Ni3Sn4/BP(110) by ML-r²SCAN → interface energy 1.68 J/m²
Ho/α-Ga2O3(0001) by ML-r²SCAN → interface energy -7.05 J/m²
YH2 on AlGaN2(0001) by ML-r²SCAN → interface energy 0.66 J/m²
MoRh3/InP(110) by ML-r²SCAN → interface energy 0.26 J/m²
Y5Ge3 on Si(111) by ML-r²SCAN → interface energy 0.24 J/m²
ZrC/CdS(10-10) by ML-r²SCAN → interface energy -0.09 J/m²
Ni2B/AlGaN2(000-1) by ML-r²SCAN → interface energy 2.29 J/m²
Al/GaP(100) by ML-r²SCAN → interface energy 0.54 J/m²
W/O-terminated diamond(111) by ML-r²SCAN → interface energy -3.36 J/m²
VPd3/4H-SiC(0001) by ML-r²SCAN → interface energy 0.91 J/m²
Ba/β-Ga2O3(100) by ML-r²SCAN → interface energy -4.15 J/m²
V/SiGe(110) by ML-r²SCAN → interface energy 0.22 J/m²
VSi2/O-terminated diamond(100) by ML-r²SCAN → interface energy -1.86 J/m²
TaB2 on Ga2AsSb(110) by ML-r²SCAN → interface energy 1.26 J/m²
Ta3Sb/AlGaN2(000-1) by ML-r²SCAN → interface energy 0.50 J/m²
PdGa/diamond(100) by ML-r²SCAN → interface energy 4.51 J/m²